Machine-learning estimates, not calculations

compound; space group; case; method; result
alpha-GaN; -; defect pair of a silicon-on-gallium substitution and the beryllium interstitial; surrogate HSE06; E_bind (positive = bound) for neutral defects -0.2 eV
monoclinic HfO2; P21/c; Be on Hf's site next to Ta on Hf's site; ML-predicted HSE06; E_bind (positive = bound) for Be_{Hf}′′ + Ta_{Hf}× -> (Be_{Hf}–Ta_{Hf})′′ 0.23 eV
monoclinic Ga2O3; -; defect pair of the gallium vacancy and the cobalt interstitial; ML-predicted HSE06; E_bind (positive = bound) for V_{Ga}′′′ + Co_{i}• -> (V_{Ga}–Co_{i})′′ 2.62 eV
4H-SiC; -; defect pair of a palladium-on-silicon substitution and a carbon interstitial; ML-predicted HSE06; E_bind (positive = bound) for Pd_{Si}′ + C_{i}× -> (Pd_{Si}–C_{i})′ 1.94 eV